Properties predicted by machine learning for materials that may not exist.

When TaMnFeGe (F$\bar{4}$3m) is calculated with ML-r2SCAN, the electron Frohlich coupling is 0.25.